At the ML-DFT-r2SCAN level, Bi2HTe2F [P-6m2] shows a hole mass of 0.45 m0.

According to ML-r²SCAN+U, Fr2RbCrF6 [Fm-3m] has a hole mass of 40 m0.

At the ML-DFT-r2SCAN level, K2CdSnTeSeS2 [Cc] shows a hole mass of 1.03 m0.

At the ML-r²SCAN+rVV10 level, Sr3GaAs3 [P63/m] shows a hole mass of 0.81 m0.

According to ML-DFT-r2SCAN, Ca3Y2Si3O12 [I41/acd] has a hole mass of 6.2 m0.

At the ML-DFT-r2SCAN level, Y6Al2GeS14 [P3] shows a hole mass of 1.89 m0.

At the ML-r²SCAN+rVV10 level, Cs28BeCu7PoP14Au7 [P-1] shows a hole mass of 4.8 m0.

According to ML-r²SCAN+rVV10, TeS5O [Pm] has a hole mass of 1.15 m0.

At the ML-r²SCAN+rVV10 level, Rb3TeF [Pc] shows a hole mass of 3.05 m0.

According to ML-r²SCAN+rVV10, Ba2Y2Ga4Cu2Te5S4 [Cmcm] has a hole mass of 0.46 m0.

At the ML-DFT-r2SCAN level, Mg2P2O7 [C2/m] shows a hole mass of 2.79 m0.

According to ML-DFT-r2SCAN, ScAl7O12 [Pc] has a hole mass of 5.5 m0.